Estimates from a network trained on simulations for materials that may not exist (not calculations):

With ML-HSE06 on a learned potential's paths, we obtain for diffusion of interstitial zinc in AlInO5Zn2 in P63/mmc, hexagonal (ion charge: 2, path: the easiest) a migration energy of 0.7 eV. Calculations on aluminum vacancy hopping in Al8C5 in R-3m, rhombohedral (path: the easiest) with ML-r2SCAN on a learned potential's paths yield a migration energy of 0.9 eV. With ML-r2SCAN on a learned potential's paths, we obtain for diffusion of interstitial silicon in Au4GeSi7 in I212121, orthorhombic (path: the easiest) a migration energy of 0.6 eV. With ML-r2SCAN+U on a learned potential's paths, we obtain for oxygen vacancy hopping in As3O9V in Cc, monoclinic (ion charge: -2, path: the easiest) a migration energy of 0.8 eV. Calculations on scandium vacancy hopping in MnPSc in Pnma, orthorhombic (path: the easiest) with ML-r2SCAN on a learned potential's paths yield a migration energy of 1.8 eV. Calculations on oxygen vacancy hopping in HfO2 in P21/c, monoclinic (ion charge: -2, path: the easiest) with ML-r2SCAN on a learned potential's paths yield a migration energy of 0.8 eV. Calculations on F migration by the interstitial mechanism in Sr2AlO3F in P4/nmm (charge: -1, path: the easiest) with ML-r2SCAN on a learned potential's paths yield a migration energy of 0.5 eV. Calculations on magnesium vacancy hopping in AsGe2Mg2P3 in C2, monoclinic (ion charge: 2, path: the easiest) with ML-r2SCAN on a learned potential's paths yield a migration energy of 0.7 eV.